Estimates for ideal, clean interfaces

{"formula": "P-31c Ti3O(0001) with a Fd-3m HfMo2(111) overlayer", "xc": "surrogate r2SCAN+rVV10", "ideal work of separation [J m-2]": 5.8}
{"formula": "Cd(0001) on TiSi(210) (FeB structure)", "xc": "surrogate r2SCAN+rVV10", "remark": "this method has passed no lab check, and failed one on pairs that react", "ideal work of separation [J m-2]": 1.4}
{"formula": "F-43m GaN(110) with a Cmcm ZrSi(010) overlayer", "xc": "surrogate r2SCAN+rVV10", "remark": "this method failed a lab check: work of separation", "ideal work of separation [J m-2]": 1.8}
{"formula": "R-3m B(01-12) with a P42/nmc ZrO2(001) overlayer", "xc": "surrogate r2SCAN+rVV10", "ideal work of separation [J m-2]": 3.1}
{"formula": "R-3m CuCrO2(1-102) with an I41/amd MoB(001) overlayer", "xc": "surrogate r2SCAN+rVV10", "remark": "this method failed a lab check: work of separation", "ideal work of separation [J m-2]": 2.3}
{"formula": "Fm-3m ScS(100) with a C2/m TaSb2(20-1) overlayer", "xc": "surrogate r2SCAN+rVV10", "ideal work of separation [J m-2]": 1.3}
{"formula": "Fddd TiSi2(001) with a P6/mmm TiB2(0001) overlayer", "xc": "surrogate r2SCAN+rVV10", "ideal work of separation [J m-2]": 4.7}
{"formula": "C2/m TaSb2(001) with a Pm-3n Nb3Pt(110) overlayer", "xc": "surrogate r2SCAN+rVV10", "ideal work of separation [J m-2]": 3.8}
{"formula": "F-43m GaAs(110) with a Fm-3m TaN(100) overlayer", "xc": "surrogate r2SCAN+rVV10", "remark": "this method failed a lab check: work of separation", "ideal work of separation [J m-2]": 1.2}
{"formula": "Pnma TlF3(010) with a Cmcm TiSi2(010) overlayer", "xc": "surrogate r2SCAN+rVV10", "remark": "this method failed a lab check: work of separation", "ideal work of separation [J m-2]": 4.9}
{"formula": "Fd-3m YRh2(110) on I4/mmm Pa(110)", "xc": "surrogate r2SCAN+rVV10", "ideal work of separation [J m-2]": 4.8}
{"formula": "P4/mmm CuAu(001) with a Fm-3m TaC(100) overlayer", "xc": "surrogate r2SCAN+rVV10", "ideal work of separation [J m-2]": 2.9}
{"formula": "C2/m NbSb2(20-1) with a P63/mmc MnAs(10-10) overlayer", "xc": "surrogate r2SCAN+rVV10", "ideal work of separation [J m-2]": 1.2}
{"formula": "Pm-3m VTc(100) with a P42/n Zr3Ge(100) overlayer", "xc": "surrogate r2SCAN+rVV10", "ideal work of separation [J m-2]": 4.8}
{"formula": "Pm-3m LaCd(100) with a Pm-3m Cu3Au(110) overlayer", "xc": "surrogate r2SCAN+rVV10", "ideal work of separation [J m-2]": 2.8}
{"formula": "Fm-3m Ir(100) on P-3m1 Zr5Te6(10-11)", "xc": "surrogate r2SCAN+rVV10", "ideal work of separation [J m-2]": 3.1}